A fitted model's guesses for possibly hypothetical materials (not simulated directly)

ML-r2SCAN meta-GGA predicts that the mercury–lithium anti-site defect pair in HgLi2S4 (No. 88) (charge: 0) has a formation energy of a close antisite pair of 0.6 eV.
ML-r2SCAN meta-GGA gives Mo3Ti on amorphous HfO2 with 7 O/nm² between them (remark: a learned potential made the glass; this method failed a lab check) a WF_eff of 4.2 eV.
ML-HSE06 hybrid DFT gives amorphous Si79Ta17Sr4 oxynitride with 23% N (remark: a learned potential made the glass) a predicted band gap (tail states included) of 3.6 eV.
ML-r2SCAN meta-GGA predicts that Cu2Pt9Mn (No. 123) has an enthalpy of formation of -0.3 eV per atom.